Q: What does ML-DFT-r2SCAN give for BaPd4Sn2(101) surface (space group I4/mcm)?
A: The surface formation energy is 0.89 J/m².

Task: estimate the ML-DFT-r2SCAN result for the (01-12) surface of Hf2Ni17 (space group R-3m).
Answer: surface formation energy 2.37 J/m²

Task: estimate the ML-r2SCAN+rVV10 result for the (20-1) surface of Sn4SCl6 (space group C2/m).
Answer: surface formation energy 0.20 J/m²

Q: What does ML-r2SCAN+rVV10 give for the (10-1) surface of Tm2(CN2)3 (space group C2/m)?
A: The surface formation energy is 0.75 J/m².

Task: estimate the ML-DFT-PBEsol result for the (010) surface of Sb2CrO2N (space group Amm2).
Answer: surface formation energy 0.39 J/m²

Task: estimate the ML-DFT-r2SCAN result for the (31-1) face of W2N3 (ditungsten trinitride) (space group C2/m).
Answer: surface formation energy 1.70 J/m²

Q: What does ML-DFT-r2SCAN give for the (0001) surface of YNi5 (space group R-3m)?
A: The surface formation energy is 2.11 J/m².

Task: estimate the ML-r2SCAN+rVV10 result for LiSbS2(01-13) surface (space group P-3m1).
Answer: surface formation energy 0.36 J/m²